Surrogate-model predictions

{"formula": "Hf0.5Zr0.5O2 in hafnia's polar orthorhombic form, with Hf and Zr in alternate (001) planes", "case": "Al_Zr-Sc_Zr complex", "xc": "ML-HSE06", "remark": "shallow levels aren't counted", "position of the +1/0 level above the VBM [eV]": 0.55}
{"formula": "4H-SiC", "case": "P replacing a C atom beside Cl replacing a Si atom", "xc": "estimated HSE06", "remark": "shallow levels aren't counted", "ε(+3/+2) above the valence band maximum [eV]": 0.39}
{"formula": "rutile GeO2", "sg": "P42/mnm", "case": "complex of B in place of one Ge atom and a C_Ge substitution", "xc": "ML-predicted HSE06", "remark": "shallow levels aren't counted", "transition level for +2/+1 relative to the VBM [eV]": 0.03}
{"formula": "cubic Sc2O3", "case": "nearest-neighbor pair of tin on the scandium site and a Ge_Sc substitution", "xc": "ML-predicted HSE06", "remark": "shallow levels aren't counted", "energy of the -2/-4 transition above the valence band top [eV]": 5.65}
{"formula": "wurtzite GaN", "case": "C on Ga's site next to La on Ga's site", "xc": "ML-estimated HSE06", "remark": "shallow levels aren't counted", "transition level for +1/0 relative to the VBM [eV]": 3.03}
{"formula": "silicon", "case": "nearest-neighbour pair of the As-on-Si substitution and O occupying one Si site", "xc": "ML-estimated HSE06", "remark": "shallow levels aren't counted", "ε(0/-1) − E_V [eV]": 1}
{"formula": "β-Si3N4", "case": "B-on-Si substitution directly beside one P atom in place of a host N atom", "xc": "estimated HSE06", "remark": "shallow levels aren't counted", "thermodynamic 0/-1 level above the valence band [eV]": 2.03}
{"formula": "HfSiO4", "sg": "I41/amd", "case": "Mn occupying one Si site and the V_O defect on neighbouring sites", "xc": "estimated HSE06", "remark": "shallow levels aren't counted", "0/-1 level, VBM-referenced [eV]": 4.01}
{"formula": "fluorite CeO2", "case": "1NN complex of one Si atom in place of a host Ce atom with Re at a site normally held by Ce", "xc": "ML-estimated HSE06", "remark": "shallow levels aren't counted", "transition level above valence band (+3/+2) [eV]": 2.53}
{"formula": "rutile SnO2", "case": "nearest-neighbor pair of P on the Sn site and Al at a Sn site", "xc": "ML-predicted HSE06", "remark": "shallow levels aren't counted", "+1/0 level relative to the VBM [eV]": 0.71}
{"formula": "α-quartz SiO2", "case": "Li interstitial in the first coordination shell of the Na_i defect", "xc": "ML-predicted HSE06", "remark": "shallow levels aren't counted", "(+2/0) level measured from the valence band maximum [eV]": 5.12}
{"formula": "C", "sg": "Fd-3m", "case": "first-neighbour pair formed by Ag substituting for C and Sn occupying one C site", "xc": "surrogate HSE06", "remark": "shallow levels aren't counted", "ε(0/-1) above the valence band maximum [eV]": 1.81}
{"formula": "hexagonal La2O3", "sg": "P-3m1", "case": "H interstitial beside Zn replacing a La atom", "xc": "ML-predicted HSE06", "remark": "shallow levels aren't counted", "position of the +1/0 level above the VBM [eV]": 0.75}
{"formula": "bulk hexagonal BN", "case": "Sb on B's site next to Sb on B's site", "xc": "estimated HSE06", "remark": "shallow levels aren't counted", "+2/+1 charge-state transition energy above the VBM [eV]": 2.27}
{"formula": "monoclinic HfO2", "case": "Sr_Hf-Be_i pair", "xc": "ML-predicted HSE06", "remark": "shallow levels aren't counted", "0/-2 level relative to the VBM [eV]": 4.82}
{"formula": "monoclinic ZrO2", "case": "nearest-neighbor pair of substitutional Sr on the Zr sublattice and As at an O site", "xc": "estimated HSE06", "remark": "shallow levels aren't counted", "transition level above valence band (+1/0) [eV]": 2.59}
{"formula": "rhombohedral LaAlO3", "case": "first-neighbour pair formed by one As atom in place of a host Al atom and interstitial Na", "xc": "ML-estimated HSE06", "remark": "shallow levels aren't counted", "+3/+1 level, VBM-referenced [eV]": 3.21}
{"formula": "theta-Al2O3", "sg": "C2/m", "case": "substitutional La on the Al site and Mg at a site normally held by Al side by side", "xc": "ML-estimated HSE06", "remark": "shallow levels aren't counted", "transition level above valence band (+1/0) [eV]": 0.56}
{"formula": "rock-salt MgO", "case": "P on O's site next to Ti on Mg's site", "xc": "estimated HSE06", "remark": "shallow levels aren't counted", "ε(+2/+1) − E_V [eV]": 1.34}
{"formula": "bixbyite In2O3", "sg": "Ia-3", "case": "Be at a site normally held by In with one Al atom in place of a host In atom as its nearest neighbour", "xc": "ML-estimated HSE06", "remark": "shallow levels aren't counted", "transition level above valence band (+1/0) [eV]": 0.99}
{"formula": "Si2N2O", "sg": "Cmc21", "case": "Al on Si's site next to I on O's site", "xc": "estimated HSE06", "remark": "shallow levels aren't counted", "+2/+1 level, VBM-referenced [eV]": 0.44}
{"formula": "litharge-type SnO", "case": "S on O's site next to a vacancy of O", "xc": "surrogate HSE06", "remark": "shallow levels aren't counted", "position of the +2/0 level above the VBM [eV]": 0.32}
{"formula": "crystalline InGaZnO4, with Ga and Zn ordered in rows", "case": "Br substituting for O next to an interstitial O atom", "xc": "estimated HSE06", "remark": "shallow levels aren't counted", "location of ε(+3/+1) above the valence band edge [eV]": 0.33}
{"formula": "zinc-blende InP", "sg": "F-43m", "case": "nearest-neighbour configuration of Al on the In sublattice and the H_i defect", "xc": "ML-HSE06", "remark": "shallow levels aren't counted", "E(+1/-1) − E_VBM [eV]": 1.3}